Machine-learning estimates, not calculations

Gd2BiO2(001) (I4/mmm) with a HoS(100) (Fm-3m) overlayer / surrogate r2SCAN+rVV10 / separation work: 2.1 J/m^2
I4/m Hf5Te4(110) on Fd-3m NdPt2(110) / surrogate r2SCAN+rVV10 / separation work: 2 J/m^2
WO3(001) (P4/nmm) with a GeSe(100) (Pnma) overlayer / surrogate r2SCAN+rVV10 / separation work: 0.3 J/m^2
P-3m1 Ta2C(10-10) on P-3m1 Ti2O(10-10) / surrogate r2SCAN+rVV10 / separation work: 8.7 J/m^2